ML-r²SCAN with HSE06's shift gives amorphous Ta57Ca36Al7 oxide (remark: a learned potential made the glass; this method failed a lab check) a predicted Tauc band gap of 5.01 eV.
ML-r²SCAN+rVV10 predicts that amorphous Al68Ta16B16 oxide (remark: a learned potential made the glass) has a mass density ρm of 4.15 g/cm3.
ML-HSE06 predicts that HfOSe (P4/nmm) has an electronic dielectric constant of 8.4.
ML-r²SCAN+U gives NiNbO₄ (C2/c) a bulk modulus K of 140 GPa.
ML-PBEsol gives Sc5TiN6 (C2/m) a bulk modulus K of 229 GPa.
ML-PBEsol+U gives Ba₈Pt₄Sc₃O₁₈ (C222) (remark: without LO-TO splitting) a highest-frequency Γ mode without LO–TO splitting of 712 cm⁻¹.
ML-r²SCAN gives Be7Zn4Ni16B (C2/m) a resistivity ρ at 300 K of 10.7 micro-ohm cm.
ML-r²SCAN predicts that LaVN₃ (P2₁/c) (temperature: 300) has a r2SCAN-BTE orientationally averaged lattice thermal conductivity at 300 K in the isotopically pure limit of 4.3 W/(m·K).
ML-r²SCAN predicts that the AlGaSb₂(001)/Nb₄N₅ interface has an interface energy E_int of 1.25 J m⁻².
ML-r²SCAN with HSE06 band edges predicts that Ag-site Mn in AgBi₄F₁₃ (I-4) (remark: further charges may be stable) has a (+/0) charge transition level above the VBM of 4.06 eV.
ML-r²SCAN predicts that HfZrC₂(101) (P4/mmm) has a r²SCAN ΔE_ads(H) of -0.91 eV.
ML-r²SCAN predicts that MgPd₂Ga (Pnma) has a ħω_p of 5.35 eV.
ML-r²SCAN predicts that amorphous aluminum-selenium (5 at.% Al and 95 at.% Se) (remark: a learned potential made the glass) has a static relative permittivity εr of 8.3.
ML-HSE06 gives amorphous Si64Ti28La8 oxynitride with 13% N (remark: a learned potential made the glass) a predicted band gap including tail states of 3.64 eV.
ML-r²SCAN gives Sc₂PtPdAl₄ (Amm2) a ħω_p of 3.94 eV.
ML-HSE06+D3 predicts that Si₂Te (P-1) has a predicted bandgap energy of 0.22 eV.
ML-r²SCAN gives the β-Ga₂O₃(100)/Nb₃In interface an interface energy E_int of -0.17 J m⁻².
ML-r²SCAN predicts that CoSn22O44(AsO4) (C2) has a formation enthalpy of -1.73 eV/atom.
ML-r²SCAN+rVV10 predicts that monolayer MoTe₂ on a VS₂ electrode has a work per unit area to rigidly separate the interface of 0.35 J m⁻².
ML-r²SCAN+rVV10 with HSE06 band edges gives trigonal CaI₂(0001) on TiO₂(100) (P4₂/mnm) a band offset VBM(CaI₂) − VBM(TiO₂) of 1.56 eV.
ML-r²SCAN+rVV10 and HSE06 predicts that MnAl2ZnGa2Te8 (P-1) has a static relative permittivity of 10.1.
ML-r²SCAN gives a-SiO₂/(Ge,Ga)Ox/a-HfO₂ (Ge:Ga = 50:50 in the interlayer) (remark: a learned potential made the glass; this method failed a lab check; the HfO2 is largely crystalline) a ΔVth of 0.061 V.
ML-r²SCAN+rVV10 with HSE06 band edges predicts that monolayer GaSe on a Sb(0001) electrode (remark: this method failed a lab check) has an n-type SBH of 0.80 eV.
ML-r²SCAN+rVV10 gives β-ZrMo₂O₈(20-1) covered by orthorhombic CsS(101) (remark: this method failed a lab check) a separation work of 0.40 J m⁻².